Surrogate-model predictions

* Li(110) on LiTaO3(11−20) (lithium niobate structure): estimated r2SCAN+rVV10 (remark: this method failed a lab check: a work of adhesion's change between two substrates) work of separation 1.6 J/m²
* tetragonal NbPd3(112)/Fe2P-type Pd2Si(11-21) interface: estimated r2SCAN+rVV10 work of separation 3.61 J/m²
* cubic NbO(100)/tetragonal Na2HgO2(001) interface: estimated r2SCAN+rVV10 (remark: this method failed a lab check: work of separation) work of separation 3.63 J/m²
* body-centered cubic Mo(110)/body-centered cubic Li(110) interface: estimated r2SCAN+rVV10 work of separation 2.15 J/m²
* trigonal Ti6O(0001)/orthorhombic Cu3Ge(100) interface: estimated r2SCAN+rVV10 work of separation 3.84 J/m²
* CaF2-type NiSi2(111)/MAX-phase Zr2InN(10-10) interface: estimated r2SCAN+rVV10 work of separation 1.9 J/m²
* face-centered cubic Pt(100)/hexagonal CrSb(10-10) interface: estimated r2SCAN+rVV10 work of separation 3.49 J/m²
* tetragonal TaMoN(001)/MAX-phase Ti2GaN(0001) interface: estimated r2SCAN+rVV10 work of separation 3.38 J/m²